ML-r2SCAN meta-GGA predicts that VLiRb<sub>2</sub>Te<sub>4</sub> (Fddd, No. 70) has an ion-clamped dielectric constant (r²SCAN) of 5.86.